A fitted model's guesses for real and hypothetical materials

We ran ML-DFT-r2SCAN on Mg5Co(NO3)(OH)7F4 [P21] and found that its G-modulus is 28.4 GPa.
When Lu3Ta4Nb2Ga6 [P2/m] is calculated with ML-DFT-r2SCAN, the G-modulus is 81 GPa.
We ran ML-DFT-r2SCAN on BCu2PdS4 [P-62c, #190] and found that its G-modulus is 30.0 GPa.
We ran ML-DFT-r2SCAN on the (011) face of gallium antimonate [P21/c, #14] and found that its valence band maximum below the vacuum level is 8.13 eV.
We ran ML-DFT-r2SCAN on melt-quenched amorphous SiYON (32.2 at.% Si, 3.2 at.% Y, 55.6 at.% O and 9 at.% N) (remark: a learned potential made the glass) and found that its ε(0) is 5.41.
When MgSi [Pm-3m] is calculated with ML-DFT-r2SCAN, the ρ(300 K) is 13.3 μΩ-cm.
We ran ML-DD-RSH-CAM with spin-orbit coupling on AsO11S2SnSrTl [P-1, #2] and found that its estimated bandgap energy is 7.09 eV.
We ran ML-DFT-r2SCAN on the (010) face of AlInN4TiZn [Pc, #7] (from the bulk band edges) and found that its valence band maximum below the vacuum level is 5.51 eV.
We ran an ML model of the study of adsorption in HSE06 (starting from r2SCAN+rVV10's structures) on the (100) surface of Ti3ZrBN3 [Pm-3m] and found that its ΔE_ads(CO) at the HSE06 level is -1.45 eV.
We ran ML-DFT-r2SCAN on Ag2Se6TeV3 [Amm2, #38] and found that its intraband plasma frequency is 1.15 eV.
We ran ML-r2SCAN+U and HSE06 on HfN4Nb2O [Cmc21, #36] and found that its ε_s is 30.3.
When the (061) face of OSc2Zr [Cmmm, #65] is calculated with ML-r2SCAN+rVV10, the E_vac − E_F is 3.54 eV.
We ran ML-r2SCAN+rVV10 on the HfN(100)/monolayer ZrNCl junction and found that its unrelaxed work of separation W_sep is 1.50 J/m2.
We ran ML-r2SCAN+rVV10 on amorphous As97W3 oxide (remark: a learned potential made the glass) and found that its formation energy is -1.45 eV per atom.
We ran ML-r2SCAN with hybrid band edges on the 4H-SiC/a-Tb0.6Y0.4O1.5 interface (remark: a learned potential made the glass; this method failed a lab check; 4f levels left out) and found that its conduction band discontinuity (barrier for electrons) is -0.21 eV.
We ran ML-r2SCAN+rVV10 on the (110) face of Bi2NbO5 [Immm, #71] and found that its specific surface energy is 0.48 J/m2.
We ran ML-r2SCAN+U on the Mo–Tl exchange defect in F5MoTl2 [Pnma, #62] (charge: 0) and found that its swap energy ΔE_swap for two nearby atoms is 2.38 eV.
When Ba2P2Sn [P21/c, #14] is calculated with ML-r2SCAN+rVV10, the directionally averaged lattice thermal conductivity κ_l at 300 K for a monoisotopic composition (Peierls–Boltzmann equation, r2SCAN) is 1.98 W/m·K.
When a neutral vacant Sr site (Va(Sr)) in Al5IrSr [P4/mmm, #123] (Sr-rich) is calculated with ML-DFT-r2SCAN, the formation energy is 1.99 eV.
We ran ML-r2SCAN+rVV10 on Hf8BeZn3N4 [R3m] and found that its G-modulus is 101 GPa.
When Al2As4La3Pd6 [I4/mmm, #139] is calculated with ML-DFT-r2SCAN, the estimated bandgap energy is 0.00 eV.
When Be3Nb2Pt15Sc2Zn3 [P21/m, #11] is calculated with ML-DFT-r2SCAN, the intraband plasma frequency is 3.00 eV.
We ran ML-DD-RSH-CAM on Y on Cd's site in Hg2CdBeS4 [I-42m] (remark: further charges may be stable) and found that its ε(+1/0) − E_v is 2.08 eV.
We ran ML-DFT-HSE06 on the (001) face of Cu2GeSb2Se7Sn [I-42m, #121] (from the bulk band edges) and found that its valence band maximum below the vacuum level is 5.29 eV.